Surrogate-model predictions

Task: estimate the ML-estimated r2SCAN+rVV10 result for the bcc Li (110)/hexagonal AlN (10-10) interface (remark: this method failed a lab check: work of separation).
Answer: work of separation 1.57 J/m²

Q: What does ML-estimated r2SCAN+rVV10 give for the anti-ThCr2Si2-type Gd2BiO2 (101)/tetragonal NbP (001) interface?
A: The work of separation is 2.4 J/m².

Task: estimate the ML-estimated r2SCAN+rVV10 result for P4/mmm BaNb4O6(100) on P63/mmc ZrNi3(10-10).
Answer: work of separation 3.25 J/m²

Task: estimate the ML-estimated r2SCAN+rVV10 result for the hexagonal ScTe (10-10)/hexagonal Nb2AlC (0001) interface.
Answer: work of separation 1.59 J/m²

Task: estimate the ML-estimated r2SCAN+rVV10 result for the TiSi2 (010) (Fddd)/rhombohedral Cs2O (0001) interface (remark: this method failed a lab check: work of separation).
Answer: work of separation 0.58 J/m²

Q: What does ML-estimated r2SCAN+rVV10 give for the tetragonal MoSi2 (001)/rhombohedral RbSmSe2 (10-11) interface (remark: this method failed a lab check: work of separation)?
A: The work of separation is 0.61 J/m².

Task: estimate the ML-estimated r2SCAN+rVV10 result for Fm-3m InTe(100) on Fm-3m ScSe(100).
Answer: work of separation 0.76 J/m²

Task: estimate the ML-estimated r2SCAN+rVV10 result for Fm-3m VH2(110) on F-43m InAs(110) (remark: this method failed a lab check: work of separation).
Answer: work of separation 1.27 J/m²

Q: What does ML-estimated r2SCAN+rVV10 give for the cubic SrTiO3 (100)/tetragonal InGaP2 (100) [zincblende (110)] interface?
A: The work of separation is 0.76 J/m².

Q: What does ML-estimated r2SCAN+rVV10 give for the cubic HoTe (100)/trigonal ZrS2 (0001) interface (remark: this method failed a lab check: work of separation)?
A: The work of separation is 0.83 J/m².

Q: What does ML-estimated r2SCAN+rVV10 give for Pbcn V2C(010) on R-3c CaCO3(0001) (remark: this method failed a lab check: work of separation)?
A: The work of separation is 1.38 J/m².

Task: estimate the ML-estimated r2SCAN+rVV10 result for the orthorhombic ScGe (010)/fcc Cu (100) interface.
Answer: work of separation 2.32 J/m²

Q: What does ML-estimated r2SCAN+rVV10 give for the fluorite-type PrH2 (110)/γ-AgI (110) interface (remark: this method failed a lab check: work of separation)?
A: The work of separation is 0.99 J/m².

Task: estimate the ML-estimated r2SCAN+rVV10 result for the Sr-ended SrHfO3 (010) (orthorhombic perovskite type)–La (111) interface (remark: this method failed a lab check: a work of adhesion's change between two substrates).
Answer: work of separation 1.26 J/m²

Task: estimate the ML-estimated r2SCAN+rVV10 result for the tetragonal Nb5Se4 (100)/rhombohedral AlF3 (10-14) interface (remark: this method failed a lab check: work of separation).
Answer: work of separation 0.88 J/m²

Task: estimate the ML-estimated r2SCAN+rVV10 result for the Pt-ended PtCoO2 (0001) (delafossite type)–K (110) interface (remark: this method has passed no lab check, and failed one on pairs that react).
Answer: work of separation 1.79 J/m²

Task: estimate the ML-estimated r2SCAN+rVV10 result for the tetragonal Ta2Ni (110)/α-Ga (001) interface.
Answer: work of separation 3.71 J/m²

Task: estimate the ML-estimated r2SCAN+rVV10 result for I4/mmm Bi2O2Te(101) on R-3m YOF(01-12).
Answer: work of separation 0.5 J/m²

Task: estimate the ML-estimated r2SCAN+rVV10 result for the TaSi2 (0001) (C40 type)–Na (110) interface (remark: this method has passed no lab check, and failed one on pairs that react).
Answer: work of separation 1.23 J/m²

Task: estimate the ML-estimated r2SCAN+rVV10 result for R-3m Y2C(0001) on P21/c Pd7Se2(100).
Answer: work of separation 3.36 J/m²

Q: What does ML-estimated r2SCAN+rVV10 give for Fm-3m Pt(111) on Fm-3m Rb2O(111) (remark: this method failed a lab check: work of separation)?
A: The work of separation is 0.9 J/m².

Task: estimate the ML-estimated r2SCAN+rVV10 result for the fcc Ag (111)/orthorhombic Ta3N5 (001) interface (remark: this method failed a lab check: work of separation).
Answer: work of separation 1.22 J/m²

Q: What does ML-estimated r2SCAN+rVV10 give for the monoclinic TaSb2 (20-1)/orthorhombic CaCl2 (010) interface (remark: this method failed a lab check: work of separation)?
A: The work of separation is 0.2 J/m².

Q: What does ML-estimated r2SCAN+rVV10 give for the hexagonal BaAg5 (0001)/trigonal Ti6O (0001) interface?
A: The work of separation is 3.1 J/m².

Q: What does ML-estimated r2SCAN+rVV10 give for the tetragonal CaMoO4 (101)/cubic Ca3SnO (110) interface?
A: The work of separation is 1.15 J/m².

Q: What does ML-estimated r2SCAN+rVV10 give for the fcc Ag (111)/chalcopyrite CuBS2 (110) interface (remark: this method failed a lab check: work of separation)?
A: The work of separation is 0.67 J/m².

Task: estimate the ML-estimated r2SCAN+rVV10 result for the cubic Y2Ti2O7 (110)/cubic CuBr (110) interface.
Answer: work of separation 0.42 J/m²

Q: What does ML-estimated r2SCAN+rVV10 give for the cubic RuAl (100)/pyrochlore Bi2Ru2O7 (111) interface?
A: The work of separation is 3.19 J/m².

Q: What does ML-estimated r2SCAN+rVV10 give for the tetragonal Cu2WS4 (001)/cubic C (110) interface?
A: The work of separation is 0.31 J/m².

Task: estimate the ML-estimated r2SCAN+rVV10 result for the monoclinic NbSb2 (20-1)/monoclinic Pt3Si (11-1) interface.
Answer: work of separation 2.23 J/m²

Task: estimate the ML-estimated r2SCAN+rVV10 result for the tetragonal Ir3Si (001)/monoclinic Gd3BiO3 (20-1) interface (remark: this method failed a lab check: work of separation).
Answer: work of separation 3.42 J/m²

Task: estimate the ML-estimated r2SCAN+rVV10 result for the cubic LaTe (100)/orthorhombic LaAsTe (101) interface (remark: this method failed a lab check: work of separation).
Answer: work of separation 0.89 J/m²